ML-DFT-r2SCAN predicts that MnAl2V2CoNi8 (C2/m, monoclinic) has an incompressibility of 195 GPa. ML-r2SCAN+rVV10 gives a-Sn18.5Ga12.1Zn7.2O62.3 (remark: a learned potential made the glass) an E of 123 GPa. ML-DFT-HSE06 predicts that LiCaAsO4 (P4322) has a predicted bandgap of 5.9 eV. ML-DFT-r2SCAN predicts that Y4TiAg5 (Immm, orthorhombic) has a Drude plasma frequency of 3.0 eV. ML-r2SCAN+rVV10 predicts that LiSi10MoTe8Se4 (Cm, monoclinic) has an incompressibility of 32 GPa. ML-r2SCAN+rVV10 with HSE06 band edges predicts that monolayer PbI2 supported on Nb (100) (remark: this method failed a lab check) has a ΦBn of 1.1 eV. ML-r2SCAN+rVV10 with HSE06 band edges predicts that a Ru vacancy in Sr2RuH6 (Fm-3m, cubic) (remark: further charges may be stable) has a (+/0) defect level above the top of the valence band of 2.6 eV. an ML model of the study of a defect (r2SCAN, against HSE06's band edges) gives substitutional Ir on the Si site in SiC (carborundum) (F-43m, cubic) (remark: further charges may be stable) a defect formation energy (DFE) with EF at the center of the band gap, under defect-favoring growth conditions of 4.2 eV.